Estimates from a network trained on simulations for materials that may not exist (not first-principles results):

formula  method  mean sound speed [km/s]
rock-salt beryllium monosulfide  ML-DFT (r2SCAN)  5.54